These calculated values have been blurred a little, so none is exact

When the F_O–O_i pair in β-Ga2O3 is calculated with approximate hybrid DFT (HSE06) (remark: the host may rearrange around F_O–O_i(+2); the host may rearrange around F_O–O_i(+1)), the E(+2/+1) - E_VBM is 1.48 eV.